# Predictions of a model fitted to DFT for real and hypothetical materials

| formula | method | remark | valence band offset of In₀.₈₁₂₅Ga₀.₁₈₇₅As with respect to In₀.₅₆₂₅Ga₀.₄₃₇₅As₀.₅₆₂₅Sb₀.₄₃₇₅ [eV] |
|---|---|---|---|
| In₀.₈₁₂₅Ga₀.₁₈₇₅As/In₀.₅₆₂₅Ga₀.₄₃₇₅As₀.₅₆₂₅Sb₀.₄₃₇₅ heterojunction, coherently strained to (001)-oriented InP | ML-HSE06 + SOC | this method failed a lab check | -0.45 |